Estimated by a model fitted to DFT

surrogate HSE06 gives Bi_C + V_C complex with charge +1 in C (diamond-cubic) an energy barrier for diffusion (excluding formation) of 10.71 eV.
surrogate r2SCAN predicts that Te on the O site paired with a O vacancy, q = 0 in Al2O3 [R-3c] (corundum) has a rate-limiting migration barrier of 5 eV.
ML-estimated r2SCAN gives Mn_i^+1 in LaAlO3 [R-3c] (rhombohedral) a migration barrier of 1.47 eV.
ML-estimated HSE06 gives Zr on interstitial sites with charge +1 in SiC (3C) a diffusion barrier of 2 eV.
estimated r2SCAN gives N atom at an interstitial site with charge +1 in ZrO2 [P21/c] (monoclinic) a migration enthalpy of 2.32 eV.
estimated HSE06 gives Hf in interstitial configuration with charge +2 in CaF2 [Fm-3m] (fluorite-type) a rate-limiting migration barrier of 1.9 eV.
ML-HSE06 gives substitutional Re on the Ga sublattice diffusing with a Ga vacancy [+1] in GaAs [F-43m] (zinc-blende) a rate-limiting migration barrier of 2.43 eV.
ML-estimated r2SCAN gives the Cu_C–V_C complex in TiC [Fm-3m] (rock-salt) a migration barrier of 4.36 eV.